Surrogate-model predictions

With ML-predicted HSE06, we obtain for a pair made of an As dopant on an O site and a W dopant on a Hf site in baddeleyite-type hafnium oxide (remark: shallow levels aren't counted) a (7+/5+) defect level above the top of the valence band of 1.31 eV.
Calculations on a pair made of a C dopant on an O site and an In dopant on an Al site in α-alumina in R3̄c with ML-predicted HSE06 (remark: shallow levels aren't counted) yield a (0/1−) defect level above the top of the valence band of 3.66 eV.